Estimates, from a fitted model

ML-estimated thermal conductivity [W/(cm K)]:
RbLa3Y3ScO11 0.015
Rb3TaS4 (I-43m) 0.009
Gd(InSe2)3 0.0076
Y3.07Sr1.93Si4 0.067
Dy2S3O12 0.027
Fe1.93Mg0.07SiO4 0.030
Mn3Ge2Te6 0.016
BaAl2GeS6 (R3, No. 146) 0.010
MgGeAs2 0.08
Ga2CuO4 0.062
Hg0.44Cd0.56Te 0.011
V2S6Pd 0.13
EuPt 0.14
Cu2Si0.27Sn0.73S3 0.018
MnTl2SnSe4 0.0054
PdCl (F-43m, No. 216) 0.09